All results below come from a machine-learned surrogate that estimates what the named method would give; none is a calculation or measurement. Some random noise has been added.

With surrogate HSE06, the binding energy Eb (neutral defects, energy released on pairing) for the Be_Ge–Br_Ge complex in α-Ge is 2.0 eV.
In the surrogate HSE06 description of the complex formed by a Pd-for-Si substitution and a Sb-for-Ge substitution in zinc-blende SiGe (an ordered alloy), the binding energy (positive if they attract) (between neutral defects) is 1.67 eV.
Turning to Ge-site Cd neighboring a Li interstitial defect in zinc-blende SiGe (F-43m, no. 216, an ordered alloy), the surrogate HSE06 binding energy of the complex (positive if bound) for neutral defects amounts to 1.75 eV.
If surrogate HSE06 is used for interstitial Mo next to interstitial Na in alpha-SnO (P4/nmm), the resulting Eb for neutral pair from neutral constituents (energy released on pairing) is 0.0 eV.
Density functional theory with surrogate r2SCAN+rVV10 puts the relaxed work of separation for a film of TiN(001) on Mo-terminated CuAl2-type Mo₂B(001) with H at a dose of 1.1e15 cm^-2 at the interface (remark: this method has passed no lab check, and failed one on pairs that react) at 1.0 J/m².
Checked the surrogate HSE06 pairing energy for neutral pair from neutral constituents (energy cost of separating the pair) for the P-W pair (PO–WHf) in monoclinic hafnia (P2₁/c) and got 1.6 eV.
For an extra B atom between lattice sites at the boundary between Si(111) and a film of La (remark: an idealized interface), the surrogate r²SCAN minimum segregation energy (interface minus semiconductor interior, at the most favourable site) is -4.7 eV.
Surrogate r²SCAN interfacial segregation energy (energy at the preferred interface site, taking the semiconductor interior as zero) for the C_i defect sitting between the Ti₃Pt₅ film and the Si(111) surface (remark: an idealized interface): -1.9 eV.
Here the interface segregation energy (lowest-energy interface site minus semiconductor bulk site) for substitutional In at an interface site in the Mo (bcc)/Si(110) stack (remark: an idealized interface) is given by surrogate r²SCAN as -1.2 eV.
For an interface between CoSi₂ and SiGe(110) containing a single vanadium interstitial (remark: an idealized interface), the surrogate r²SCAN interfacial dopant segregation energy is -3.6 eV.
Method: surrogate HSE06; property: binding energy E$_b$ for neutral pair from neutral constituents (positive means attraction); structure: a Li$_\text{Ti}$-Mo$_\text{Ti}$ pair in anatase titanium(IV) oxide (I4$_1$/amd); value: 2.2 eV.
Property: complex binding energy (neutral defects, positive = bound); system: the Nb_i-O_Ge complex in zinc-blende Si0.5Ge0.5 (ordered alloy phase); surrogate HSE06 value: 2.10 eV.
The work of separation (relaxed separated slabs minus the joined interface, per unit area, with the impurity on its preferred side) that surrogate r2SCAN+rVV10 assigns to Cu(111) on molybdenum disilicide-type WSi₂(001) with 3.6 atoms of S per square nanometre trapped beneath the film (remark: this method has passed no lab check, and failed one on pairs that react) is 2.0 J/m².
